Machine-learning estimates for real and hypothetical materials (not first-principles results):

crystal & symmetry & theory & optical reflectivity R at 550 nm [%] \\
\hline
Ti3CoC2As2 & P3m1 & ML-DFT-r2SCAN & 49.8 \\